Neural-network predictions (not first-principles results):

We ran ML-DFT (PBEsol) on ordered Te₀.₅Se₀.₅As in Pmn2₁, no. 31 and found that its resistivity at 300 K is 56 μΩ cm.

When Al on Zn's site in MgZnSe2 in R3m is calculated with ML-r2SCAN+rVV10 with HSE06 band edges (remark: further charges may be stable), the transition level above valence band (+1/0) is 2.74 eV.

We ran ML-DFT (r2SCAN) on Ni as a dilute alloying solute in Zr in P6₃/mmc, no. 194 and found that its heat of solution from its element is 0.60 eV.

We ran ML-DFT (r2SCAN) on MnEuTeF in P4/nmm, no. 129 and found that its mean electron effective mass is 1.45 electron masses.

When Nb₂SnO₇ in Cm, no. 8 is calculated with ML-DFT (r2SCAN), the bulk modulus is 150 GPa.

When Hf-terminated HfB₂(0001) (aluminium diboride type) with a Mg(0001) overlayer is calculated with ML-r2SCAN+rVV10 (remark: this method failed a lab check), the work of separation is 2.65 J/m².

We ran ML-r2SCAN, from the Fermi surface on AlSc₃Y₄La₂Te in Pnma, no. 62 and found that its mean plasma frequency is 1.58 eV.

We ran ML-r2SCAN+rVV10 on amorphous Sc-Se-Sb (19 at.% Se and 15 at.% Sb, balance Sc) (remark: a learned potential made the glass) and found that its Young's modulus is 71 GPa.

We ran ML-DFT (r2SCAN) on Ga₅Au₃Ca₂ in Cmc2₁, no. 36 and found that its plasma frequency is 4.12 eV.

We ran ML-DFT (r2SCAN) on SnInAu in R32, no. 155 and found that its bulk modulus is 70 GPa.

When Pm-3m LaB6(111) on P21/m TiS3(001) is calculated with ML-r2SCAN+rVV10 with HSE06 band edges (remark: this method failed a lab check), the electron barrier is 0.21 eV.

We ran ML-hybrid DFT (HSE06) on Bi₂CaO₄ in Pmma, no. 51 and found that its estimated band gap is 2.72 eV.